Estimates, from a fitted model

# ML-estimated C44 [GPa]; ML-estimated thermal conductivity [W/(m K)]
Mn0.86Zn0.14O: 67 4.39
Ti0.7V0.3: 40.4 13.6
tetragonal Zr2Ni0.17Fe0.83 intermetallic [I4/mcm]: 26.1 8.0
hexagonal GaNa2 intermetallic [P6_3/mmc]: 9.4 26.3
In0.6Al0.4N (indium aluminum nitride): 75 20.4
Co3Rh intermetallic: 112 95
K3AgMo2O8 (potassium silver molybdenum oxide): 12.3 1.17
O2Rh2Se: 60 9.3
EuIr6P4: 73 8.0
LuCu: 39.7 43.2
Mn4Cu intermetallic: 101 14.1
Hf0.9La0.1O1.909: 80 3.37
Ga6LaLi4NbPd: 49.1 10.2
MnP2 (manganese phosphide): 113 13.6
KI0.72Cl0.28: 4.35 1.99
Ge3Sb0.9Te6.1: 26.3 0.63
Li6FeSn3F21 (lithium iron tin fluoride): 32.8 2.45
Li2MgCuAg2 intermetallic: 28.2 94
Zn0.97Pt1.03 intermetallic: 85 168
Eu0.9Ce0.1O0.96 (europium cerium oxide): 53 2.10
CsBaF3 (cesium barium fluoride): 13.8 1.55
CaFI: 13.2 2.33
PrGa2Cu3 intermetallic: 47.2 19.2
YCu0.99Zn0.01Ni4: 69 34.8